{"compound": "BeP2", "space_group": "C2221, #20", "method": "ML-DFT-r2SCAN", "ΔH_f [eV/atom]": -0.3}